Approximate values from a learned model for possibly hypothetical materials (not calculations)

When Ga₁₄InO₂₄Sb [P1, triclinic] is calculated with ML-DFT (r2SCAN), the electronic permittivity by r2SCAN is 3.97. We ran ML-r2SCAN+rVV10 on a-(ZrO₂)₀.₆₃₃(Al₂O₃)₀.₂₆₆(HfO₂)₀.₁₀₁ (remark: a learned potential made the glass) and found that its density is 5.07 g/cm³. We ran ML-DFT (r2SCAN) on Ac₂LiO₆Se [P2₁/c, monoclinic] and found that its hole mass is 4.8 m_e. When the (100) surface of AsCaFZn [P4/nmm, tetragonal] (from the bulk band edges) is calculated with ML-hybrid DFT (HSE06), the ionization potential is 3.96 eV. We ran ML-HSE06 + spin-orbit coupling on a gallium antimonide/In₀.₆₂₅Ga₀.₃₇₅As₀.₁₈₇₅P₀.₈₁₂₅ heterostructure grown on InAs₀.₁₈₇₅P₀.₈₁₂₅(001) (remark: this method failed a lab check) and found that its hole barrier from the first layer into the second is 0.98 eV. When tetragonal InGaSb₂ (100) [zincblende (110)] on top of orthorhombic tetraindium triselenide (010) is calculated with ML-r2SCAN+rVV10 (remark: this method failed a lab check), the work of separation is 0.37 J/m². When the V_S× defect in As₁₇Na₃S₂₇ [P1, triclinic] (S-rich chemical potentials) is calculated with ML-r2SCAN+rVV10, the formation energy is 0.50 eV. When an InGaSb (In fraction 0.9375)/GaAsSb (Sb fraction 0.625) heterostructure grown on In₀.₇₅Ga₀.₂₅Sb(001) is calculated with ML-HSE06 + spin-orbit coupling (remark: this method failed a lab check), the hole barrier from the first layer into the second is -0.14 eV.